1. Pnma LaAsTe(100) on Imma MgB7(010): ML-r2SCAN+rVV10 with HSE06 band edges valence offset (film less substrate) 0.75 eV
2. orthorhombic GaO₂H(100) on top of hexagonal CdSe(101̄0): ML-r2SCAN+rVV10 with HSE06 band edges valence offset (film less substrate) -2.78 eV